Machine-learning estimates, not calculations

estimated HSE06 gives a Hf_Al substitution next to an extra, interstitial N atom in α-Al2O3 a binding energy of the neutral pair of 4.59 eV.
estimated r2SCAN gives the P interstitial with charge +3 in bixbyite In2O3 a migration barrier of 1.63 eV.
surrogate r2SCAN gives As substituting Zn and migrating via a Zn vacancy carrying total charge +1 in ZnTe (zinc-blende) a migration energy of 1.98 eV.
ML-HSE06 gives a complex of a K_Ga substitution and substitutional Y on the Ga sublattice in wurtzite GaN an energy lowering upon pairing, K_Ga(-2) + Y_Ga(0) → K_Ga–Y_Ga(-2) of 0.04 eV.